Calculated results with some random noise added

1. m-HfO2, one Sn atom in place of a host Hf atom and O at an interstitial site side by side: approximate HSE06 (remark: the host may rearrange around Sn_Hf–O_i(-4)) binding energy (positive if they attract) (Sn_Hf(-2) + O_i(-2) → Sn_Hf–O_i(-4)) -0.56 eV
2. monoclinic ZrO2, first-neighbour pair formed by a single Y atom replacing Zr and F at a site normally held by O: approximate HSE06 (remark: the host may rearrange around Y_Zr(+1)) binding energy evaluated at the host's own trapped hole's level -0.02 eV
3. α-quartz SiO2, first-neighbour pair formed by an extra Na atom between lattice sites and Hf at a site normally held by Si: approximate HSE06 (remark: the host may rearrange around Hf_Si–Na_i(-1); the host may rearrange around Na_i(-1)) fixed-charge binding energy for Hf_Si(0) + Na_i(-1) → Hf_Si–Na_i(-1) 1.27 eV
4. wurtzite GaN, magnesium on the gallium site beside lithium substituting for gallium: approximate HSE06 energy lowering upon pairing, Li_Ga(-2) + Mg_Ga(-1) → Li_Ga–Mg_Ga(-3) -0.86 eV
5. c-Si, first-neighbour pair formed by a single Ga atom replacing Si and a single Al atom replacing Si: approximate HSE06 energy gain upon Al_Si(-1) + Ga_Si(-1) + 2 h⁺ → Al_Si–Ga_Si(0) 0.93 eV